Every entry in this file is a machine-learned estimate of what the listed functional would return, not a calculated or measured result. Some random noise has been added.

Result for Ni at a site normally held by Ga immediately neighbouring interstitial Ag in wurtzite GaN, estimated HSE06 level, neutral binding energy (referenced to the two isolated neutral defects, positive if pairing is favoured): 2.4 eV.
The stepwise interstitial binding energy that estimated HSE06 assigns to interstitial Li added to a complex of one vacancy and one Mg on adjoining lattice sites in Si (Fd-3m) (remark: all defects neutral) is 1.6 eV.
In estimated HSE06, the interstitial binding energy (relative to the existing neutral cluster and a distant neutral interstitial, positive if bound) associated with the Mo_i defect attached to a vacant site bordered by three Be in substitutional positions in germanium is 1.9 eV.
For the defect in Si (Fd-3m) made by adding an extra C atom between lattice sites to the TeV complex (remark: all defects neutral), the incremental interstitial binding energy expected from estimated HSE06 is 4.55 eV.
The estimated r2SCAN data give the segregation energy per dopant atom for Te occupying one Si site at the junction of BaSi and Si(001) (remark: an idealized interface) as -3.24 eV.
With the estimated r2SCAN+rVV10 functional, the relaxed adhesion energy (work per area to split the interface, minimized over which surface keeps the impurity) for a film of Nb(110) on rock salt-type HfN(110) with P at 1/3 monolayer coverage at the interface (remark: this method has passed no lab check, and failed one on pairs that react) works out to 2.7 J/m2.
The estimated HSE06 complex binding energy (sum of the two neutral formation energies minus that of the neutral pair) for Be substituting for Ge and substitutional La on the Ge site on neighbouring sites in Ge (Fd-3m) is 1.5 eV.
We report the estimated r2SCAN+rVV10 relaxed film-substrate work of separation for Bi(0001) in contact with Ti-ended 211 MAX-type Ti2AlN(0001) across an interface containing Mg at an areal density of 6.5 nm^-2 (remark: this method has passed no lab check, and failed one on pairs that react) as 1.78 J/m².
Entry for an adsorbed Co atom taken up by the W vacancy in monolayer WS2: estimated HSE06 pairing energy (isolated neutral defects minus neutral pair, positive if bound) = 4.6 eV.
For the Au(001)/C-ended WC(0001) (tungsten carbide structure) boundary decorated with 3/4 ML of Zr (remark: not checked against measurements), the estimated r2SCAN separation energy per unit area (after relaxation, impurity kept on the side that minimizes the energy) is 3.1 J/m2.
Entry for the Sn(100)/Mo-ended cubic perovskite-type SrMoO3(001) stack with 3.2e14 H atoms per square centimetre between the layers (remark: not checked against measurements): estimated r2SCAN interfacial work of separation = 0.3 J/m².
Applied to Sc (hcp) on Ge(111) with substitutional Zn on the Ge site at the interface (remark: an idealized interface), estimated r2SCAN gives the interface segregation energy (referenced to the dopant inside the semiconductor, negative if the best interface site attracts it) as -0.7 eV.
Within estimated r2SCAN+rVV10, the impurity-modified work of separation for Cr(110) in contact with MnP-type NiGe(210) across an interface containing H at a dose of 1.1e15 cm^-2 (remark: this method has passed no lab check, and failed one on pairs that react) comes to about 1.83 J/m².
The relaxed interfacial work of separation that estimated r2SCAN+rVV10 assigns to Sn(100) deposited over 6.1e14 atoms/cm² of B on wurtzite-type GaN(10-10) (remark: this method failed its lab check) is 1.36 J/m².
Result for the Sn(100)/V-ended V2AlC(0001) (211 MAX structure) stack with 1.17 ML of N between the layers (remark: this method has passed no lab check, and failed one on pairs that react), estimated r2SCAN+rVV10 level, work of separation: 1.40 J/m2.
When YGa (relaxed from COD 2310244) on Si(111) with interstitial Zr at the interface (remark: an idealized interface) is treated with estimated r2SCAN, the interfacial dopant segregation energy is -2.5 eV.
